Estimates for ideal, clean interfaces

[ML-r²SCAN+rVV10] P6/mmm ScB2(10-11) on Fm-3m Pd(100): work of separation = 4 J/m²
[ML-r²SCAN+rVV10] VB2 (10-12) (P6/mmm)/InSe (0001) (R3m) (remark: this method failed a lab check: work of separation): work of separation = 1.1 J/m²